Q: What does ML-r2SCAN give for C8H10CuN6S2 (P-1)?
A: The frequency of the highest phonon mode is 3340 cm^-1.

Task: estimate the ML-r2SCAN result for Sc3CO2 (P1).
Answer: interband imaginary permittivity ε″ at 2 eV 1.8